Estimates for ideal, clean interfaces

ML-predicted r2SCAN+rVV10 run on P63mc GaN(11-20) on R-3 La4Ti3O12(10-14) finished: work of interfacial separation = 1.7 J/m²
ML-predicted r2SCAN+rVV10 run on trititanium aluminide (10-10)/Pd3S(001) junction finished: work of interfacial separation = 4.4 J/m²
ML-predicted r2SCAN+rVV10 run on P42/mnm TiO2(100) on R-3m BaGeF6(01-12) finished: work of interfacial separation = 0.6 J/m²
ML-predicted r2SCAN+rVV10 run on Fm-3m TiN(100) on I-42d ZnGeAs2(100) (remark: this method failed a lab check: work of separation) finished: work of interfacial separation = 1 J/m²
ML-predicted r2SCAN+rVV10 run on Ce(001) on SiO2(100) (rutile structure) (remark: this method failed a lab check: a work of adhesion's change between two substrates) finished: work of separation (WoS) = 1.1 J/m²
ML-predicted r2SCAN+rVV10 run on molybdenum(110)/niobium(110) junction finished: work of interfacial separation = 5 J/m²
ML-predicted r2SCAN+rVV10 run on iridium(110)/tantalum hemicarbide (10-10) junction finished: work of interfacial separation = 7.1 J/m²
ML-predicted r2SCAN+rVV10 run on Hf3AlN(001)/vanadium aluminum carbide (10-10) junction finished: work of interfacial separation = 2.6 J/m²